# Learned estimates of DFT results for materials that may not exist (not first-principles results)

According to ML-DFT-r2SCAN, YIn/SiGe (100) has an interfacial energy of -0.27 J/m2. At the ML-r2SCAN with HSE06 band edges level, VRh3/Ga2AsSb (001) (remark: this method failed a lab check) shows an n-SBH of 0.22 eV. According to ML-DFT-r2SCAN, TaV2/Ge (111) has an interfacial energy of 0.25 J/m2. According to ML-r2SCAN with HSE06 band edges, the O self-interstitial (O_i) in Lu2MgTiO6 [P21/c] (under the most favorable growth conditions for the defect) (remark: further charges may be stable) has a formation energy with the Fermi level at midgap of 2.93 eV. According to ML-HSE06 + spin-orbit coupling, the junction between InxGa1−xAs (x = 0.5) and ZnSe, pseudomorphic on GaAs(110) (remark: this method failed a lab check) has an electron barrier from the first layer into the second layer of 0.37 eV. According to ML-r2SCAN+rVV10, SO2 in bilayer form (remark: this method failed a lab check) has a work of separation of 0.193 J/m2. At the ML-DFT-r2SCAN level, Be8Cd8Ge16AsP31 [P1] shows an ε_s of 12.1. According to ML-r2SCAN+rVV10, C4H12ORe [C2/c] has a conduction-band effective mass of 16.0 mₑ. At the ML-DFT-r2SCAN level, La6SrGa2 [Fmmm] shows an intraband plasma frequency of 2.46 eV. At the ML-DFT-r2SCAN level, La6Zn2FeCo [Pmna] shows a G-modulus of 14.9 GPa. According to ML-r2SCAN+D3, a-SiAsS (atomic ratio Si:As:S = 24:16:60) (remark: a learned potential made the glass) has an estimated bandgap without tail states of 2.61 eV. At the ML-DFT-r2SCAN level, Ba2Ir2In [C2/c] shows an E_f of -0.35 eV atom⁻¹.